Read every value below as a machine-learned estimate of what the stated method would give, not as a calculation or measurement. Some random noise has been added.

Question: For a Co interstitial paired with a Ba dopant on a Si site in zinc-blende Si0.5Ge0.5 (atomically ordered alloy), what is the complex binding energy for neutral pair from neutral constituents (energy cost of separating the pair) in ML-predicted HSE? Answer: 2.0 eV.
The value we adopt for the ML-predicted HSE attachment energy (one extra neutral interstitial joining a neutral cluster, positive if bound) of the W_i defect bound to the Bi3V complex in silicon is about 1.3 eV.
For O_{i}-P_{N} in 2H-aluminum nitride, the binding energy of the complex (positive = bound) for neutral defects at the ML-predicted HSE level of theory is about 1.4 eV.
If you need the work of adhesion (energy per area to part the interface into relaxed surfaces, leaving the impurity where the energy is lower) for a film of Sr (111) on Ta$_{2}$C (01$\bar{1}$1) (anti-CdI2 type) with B impurities at 4.3e14 cm⁻² at the interface (remark: this method has passed no lab check, and failed one on pairs that react), ML-predicted r²SCAN+rVV10 gives 2.66 J/m^2.
Result for Ga on a lattice site paired with Te on a lattice site in silicon, ML-predicted HSE level, binding energy of the complex (neutral defects, energy cost of separating the pair): about 2.0 eV.
For Ga-site Ca adjacent to Na at an interstitial site in zinc-blende GaAs, the complex binding energy (> 0 is attractive) for neutral defects at the ML-predicted HSE level of theory is about 1.67 eV.
For the overall binding energy for the dopant-decorated vacancy SnZnV in Ge (remark: all defects neutral), the ML-predicted HSE value is about 1.8 eV.
With ML-predicted r²SCAN, the segregation energy per dopant atom for the Pt interstitial in the interfacial region of Nb$_{5}$Si$_{3}$ (relaxed from COD 1528784)/Ge (111) (remark: an idealized interface) is about -2.2 eV.
According to ML-predicted HSE, the pair binding energy (neutral pair from neutral constituents, energy cost of separating the pair) for the Cr_Ge–Ni_Ge pair in zinc-blende Si0.5Ge0.5 (ordered alloy) equals about 0.3 eV.
For a defect pair of Ti-site Co and O-site Te in rutile TiO2, the binding energy (positive if they attract) (between neutral defects) at the ML-predicted HSE level of theory is about 1.94 eV.
Property: binding energy (positive if they attract) (between neutral defects); system: a cobalt atom occupying a zinc lattice site paired with a fluorine atom occupying a sulfur lattice site in zinc-blende ZnS (#216); ML-predicted HSE value: 1.54 eV.
